Machine-learned estimates follow: all values approximate what the named method would give, and none is a calculation or measurement. Some random noise has been added.

Entry for an extra Zr atom between lattice sites at the boundary between Si(111) and a film of Mg2La (remark: an idealized interface): estimated r2SCAN segregation energy (final minus initial energy as the dopant leaves the semiconductor interior for the best interface site) = about -0.79 eV.
System: the WNi4 (relaxed from COD 1523560)/Si(110) interface with S at a site normally held by Si (remark: an idealized interface); functional: estimated r2SCAN; interface segregation energy: about -2.3 eV.
The estimated HSE06 number for the neutral-pair binding energy of a complex of Ru on the La sublattice and one Nb atom in place of a host La atom at nearest-neighbour separation in La2O3 (P-3m1) is about 1.1 eV.
Density functional theory with estimated HSE06 puts the neutral complex binding energy for one Sr atom in place of a host Ge atom and an interstitial Cu atom side by side in Ge at 2.22 eV.
Estimated r2SCAN puts the work of separation (relaxed separated slabs minus the joined interface, per unit area, with the impurity on its preferred side) for the W(110)/Hf-ended HfB2(0001) (aluminium diboride structure) junction incorporating 9.4 atoms of O per square nanometre (remark: not checked against measurements) at about 1.5 J/m².
For the energy of segregation (dopant at the optimal interface site minus dopant in the semiconductor) of the Sb-on-Si substitution at the boundary between SiGe(001) and a film of Sr (remark: an idealized interface), estimated r2SCAN yields -2.69 eV.
For a single Cl interstitial at the boundary between Ge(110) and a film of ZrGe2 (remark: an idealized interface), the interface segregation energy expected from estimated r2SCAN is -3.8 eV.
Result for interstitial O placed at the Sb-on-SiGe(001) interface (remark: an idealized interface), estimated r2SCAN level, bulk-to-interface segregation energy: about -0.15 eV.
Note that the estimated HSE06 interstitial trapping energy for the H_i defect held at a complex of one vacancy and four Mg on adjoining lattice sites in Si (remark: all defects neutral) is 2.6 eV.
Within estimated HSE06, the complex binding energy (sum of the two neutral formation energies minus that of the neutral pair) for Li on the Si sublattice directly beside Sc substituting for Si in Si comes to about 3.0 eV.
Q: What is the estimated r2SCAN segregation energy per atom (most stable interface position minus a position inside the semiconductor) for C substituting for Si at the junction of LaSe and Si(111) (remark: an idealized interface)? A: -0.64 eV.
Property: segregation energy (minimum dopant energy over interface sites minus its energy within the semiconductor); system: Sb occupying one Si site at the junction of HfRh (relaxed from COD 1522742) and Si(111) (remark: an idealized interface); estimated r2SCAN value: -0.8 eV.
For the nearest-neighbour configuration of Na on the Cu sublattice and the H_O substitutional defect in cuprite Cu2O, estimated HSE06 gives the binding energy (separated minus paired, all defects neutral) as 0.2 eV.
Note on the Al2NV cluster in silicon: cluster binding energy (isolated neutral vacancy and dopants minus the neutral cluster) with estimated HSE06 is 4.6 eV.
